According to ML-DFT-r2SCAN, orthorhombic Au4IrNiTi2 in #38 has an interband imaginary permittivity ε″ at 3 eV of 22.5.
At the ML-DFT-r2SCAN level, orthorhombic InPd2Tb2 in #65 shows an interband imaginary permittivity ε″ at 3 eV of 11.1.
According to ML-DFT-r2SCAN, rhombohedral Ru15Mo2Fe3Ta20Mg10 in #166 has an interband imaginary permittivity ε″ at 3 eV of 21.8.
At the ML-DFT-r2SCAN level, Ca3Ho12TiGe3O in C2 shows an interband imaginary permittivity ε″ at 3 eV of 10.0.
According to ML-DFT-r2SCAN, monoclinic Ni2Ca3Si4 in #12 has an interband imaginary permittivity ε″ at 3 eV of 8.9.
According to ML-DFT-r2SCAN, SrTa3O6 in P63/mcm has an interband imaginary permittivity ε″ at 3 eV of 2.51.
At the ML-DFT-r2SCAN level, orthorhombic Au6Pd5Hf in #65 shows an interband imaginary permittivity ε″ at 3 eV of 13.4.
According to ML-r²SCAN+rVV10, orthorhombic Ba2AgO in #67 has an interband imaginary permittivity ε″ at 3 eV of 3.91.